Compound; Method; Remark; ΦBn [eV]
Y2Au on AlN(000-1); ML-r²SCAN with HSE06 band edges; this method failed a lab check; 2.06
TiCu2Al on ZnTe(110); ML-r²SCAN with HSE06 band edges; this method failed a lab check; 0.92
PtCoO2 on GaP(110); ML-r²SCAN with HSE06 band edges; this method failed a lab check; 1.07
Ti4P3 on Ge(111); ML-r²SCAN with HSE06 band edges; this method failed a lab check; 0.54
TaRh3 on CdZnTe2(001); ML-r²SCAN with HSE06 band edges; this method failed a lab check; 0.91
Pd5In3 on InGaP2(110); ML-r²SCAN with HSE06 band edges; this method failed a lab check; 0.94
ScAs on O-terminated diamond(110); ML-r²SCAN with HSE06 band edges; this method failed a lab check; 3.50
YGa2 on AlN(10-10); ML-r²SCAN with HSE06 band edges; this method failed a lab check; 2.42
Hf5Ga3 on AlGaN2(0001); ML-r²SCAN with HSE06 band edges; this method failed a lab check; 0.74
Lu on AlN(000-1); ML-r²SCAN with HSE06 band edges; this method failed a lab check; 1.58
PtBi2 on GaN(10-10); ML-r²SCAN with HSE06 band edges; this method failed a lab check; 1.30
Y3Ge5 on O-terminated diamond(110); ML-r²SCAN with HSE06 band edges; this method failed a lab check; 3.45
YIn on Si(110); ML-r²SCAN with HSE06 band edges; this method failed a lab check; 0.40
Ta2Co on α-Ga2O3(0001); ML-r²SCAN with HSE06 band edges; this method failed a lab check; 0.08
ZrGa on AlGaAs2(110); ML-r²SCAN with HSE06 band edges; this method failed a lab check; 0.74
NbRh on c-BN(110); ML-r²SCAN with HSE06 band edges; this method failed a lab check; 3.03